{"formula": "RuMg23La6 (110) surface", "sg": "Fm-3m, #225", "xc": "ML-DFT-r2SCAN", "surface energy [J/m²]": 0.87}